Compound, Theory, Remark, VBO (first layer relative to the second layer) [eV]
GaSb0.5As0.5/Al0.625Ga0.375As0.0625Sb0.9375 interface on Al0.5625Ga0.4375Sb(001), ML-HSE06 + spin-orbit coupling, this method failed a lab check, 0.23
In0.0625Al0.5625Ga0.375As/Ga0.25Al0.75Sb interface on InAs(001), ML-HSE06 + spin-orbit coupling, this method failed a lab check, -0.32
In0.875Al0.125As0.6875P0.3125/CdS on InP(001), ML-HSE06 + spin-orbit coupling, this method failed a lab check, 1.25
GaP0.4375As0.5625/Ga0.125Al0.875As interface on GaAs(110), ML-HSE06 + spin-orbit coupling, this method failed a lab check, 0.36
In0.3125Al0.6875Sb/In0.9375Ga0.0625Sb on InAs0.5Sb0.5(001), ML-HSE06 + spin-orbit coupling, this method failed a lab check, -0.41
Ga0.8125Al0.1875N/In0.3125Al0.5Ga0.1875N interface on GaN(0001), ML-HSE06 + spin-orbit coupling, this method failed a lab check, -0.22
ZnTe0.375Se0.625/AlSb0.5625P0.4375 interface on InP(001), ML-HSE06 + spin-orbit coupling, this method failed a lab check, -0.43
GaP0.5As0.5/GaAs interface on GaAs0.75Sb0.25(001), ML-HSE06 + spin-orbit coupling, this method failed a lab check, -0.10